To the reader: each result here is what a machine-learned model estimates the named functional would give, not a calculation or measurement. Some random noise has been added.

If you need the total binding energy for a dopant-vacancy complex of composition AsSb2V in silicon (remark: all defects neutral), surrogate HSE06 gives 5.0 eV.
Checked the surrogate HSE06 binding energy (separated minus paired, all defects neutral) for a pair of adjacent defects in Si comprising the Fe interstitial and an interstitial Sc atom and got 1.35 eV.
The surrogate HSE06 data give the pair binding energy for germanium containing the Cd_Ge substitutional defect and a single Zr atom replacing Ge as nearest neighbours (remark: all defects neutral) as 0.9 eV.
For reference, the surrogate HSE06 neutral-state binding energy for the first-neighbour pair formed by the Li_i defect and Hf substituting for Si in SiGe is 0.6 eV.
Applied to silicon containing an interstitial S atom attached to a cluster of two Ga substituted next to a vacancy (remark: all defects neutral), surrogate HSE06 gives the interstitial-to-cluster binding energy as about 5.9 eV.
Estimated neutral complex binding energy for vanadium on the Ge sublattice and one Na atom in place of a host Ge atom on neighbouring sites in SiGe (F-43m) (surrogate HSE06): 1.9 eV.
The table lists the surrogate HSE06 binding energy for Pt at an interstitial site paired with Au at an interstitial site at nearest-neighbour distance in germanium (remark: all defects neutral) as 1.04 eV.
Within the surrogate HSE06 approximation, the interstitial trapping energy for a single Ti interstitial added to a monovacancy with two As substituted in its first shell in silicon (remark: all defects neutral) takes the value 2.4 eV.
In this work, the overall cluster binding energy (all species neutral, positive when more stable than the fully separated parts) for a complex of one vacancy and two Sb and two Si on adjoining lattice sites in Ge at the surrogate HSE06 level is 2.7 eV.
The surrogate HSE06 data give the pairing energy (isolated neutral defects minus neutral pair, positive if bound) for one C atom in place of a host Si atom and a single Sb atom replacing Si in adjacent positions in the silicon lattice as 0.4 eV.
For one Bi atom in place of a host Ge atom adjacent to substitutional Ta on the Ge site in germanium (remark: all defects neutral), the surrogate HSE06 defect-pair binding energy is 0.6 eV.
Entry for the nearest-neighbour pair of substitutional Bi on the Si site and Bi substituting for Si in SiGe: surrogate HSE06 pair binding energy (neutral charge states, negative if unbound) = 0.4 eV.
The table lists the surrogate HSE06 pair binding energy for a pair of adjacent defects in Si comprising one Au atom in an interstitial position and one B atom in an interstitial position (remark: all defects neutral) as 1.2 eV.
